Surrogate-model predictions

At the estimated r²SCAN+rVV10 level, an AuZn(110)/Ta5Ge3(110) stack shows a work of separation (WoS) of 3.16 J m-2. According to estimated r²SCAN+rVV10, P63/mmc BaAgP(11-20) on R-3m Sb2Te3(0001) has a work of separation (WoS) of 0.67 J m-2. At the estimated r²SCAN+rVV10 level, a Ta3Al2C(110)/Nb2Se3(10-1) stack shows a work of separation (WoS) of 1.92 J m-2. At the estimated r²SCAN+rVV10 level, P63/mmc NbSe2(0001) on Fm-3m Co2FeAl(111) shows a work of separation (WoS) of 1.85 J m-2. According to estimated r²SCAN+rVV10, Fm-3m Al(111) on Immm Ti3B4(001) has a work of separation (WoS) of 2.88 J m-2. According to estimated r²SCAN+rVV10, a tetragonal BaTiO3(110)/Al2TiO5(010) stack has a work of separation (WoS) of 1.37 J m-2. According to estimated r²SCAN+rVV10, Pm-3m RuAl(111) on Pm-3m LuPd(111) has a work of separation (WoS) of 4.13 J m-2. At the estimated r²SCAN+rVV10 level, a Nb4O5(201)/CuBS2(101) stack (remark: this method failed a lab check: work of separation) shows a work of separation (WoS) of 1.16 J m-2. At the estimated r²SCAN+rVV10 level, a PrH2(111)/NiGe(101) stack shows a work of separation (WoS) of 2.18 J m-2. According to estimated r²SCAN+rVV10, Cmcm ScGe(111) on P63/mmc V2AlC(0001) has a work of separation (WoS) of 3.7 J m-2. According to estimated r²SCAN+rVV10, a MgCu2(111)/RhF3(0001) stack (remark: this method failed a lab check: work of separation) has a work of separation (WoS) of 4.71 J m-2. At the estimated r²SCAN+rVV10 level, a CaO2H2(0001)/K2PtCl6(111) stack shows a work of separation (WoS) of 0.39 J m-2.